Estimated by a model fitted to DFT

Task: estimate the ML-estimated r2SCAN+rVV10 result for ThRh3(110) on a Ta2GaC(0001) substrate.
Answer: work of interfacial separation 5.55 J m-2

Task: estimate the ML-estimated r2SCAN+rVV10 result for YIr2(100) on an YCo5(10-10) substrate.
Answer: work of interfacial separation 4.02 J m-2

Task: estimate the ML-estimated r2SCAN+rVV10 result for NdPt2(110) on a Ta6S(10-1) substrate.
Answer: work of interfacial separation 3.75 J m-2

Q: What does ML-estimated r2SCAN+rVV10 give for thallium indium disulfide (0001) on an yttrium disilicate (110) substrate?
A: The work of interfacial separation is 0.28 J m-2.